Q: What does ML-r2SCAN give for BaPd2Ag3 (space group P6/mmm)?
A: The Debye temperature is 233 K.

Q: What does ML-r2SCAN give for Ba2Mg9Si3 (space group C2/c)?
A: The density is 2.75 g/cm³.

Task: estimate the ML-r2SCAN result for Ca4Hf7Al7Ir8 (space group I4122).
Answer: elastic constant (C12) 106 GPa

Task: estimate the ML-r2SCAN+U result for ZnNiAl4O8 (space group R-3) (T = 300 K).
Answer: median lifetime (heat carriers) 14.2 ps